Task: estimate the ML-RPBE result for the (130) surface of Mg3V7C8 (I4/m).
Answer: energy of carbon adsorption with the revised Perdew–Burke–Ernzerhof (RPBE) functional 1.64 eV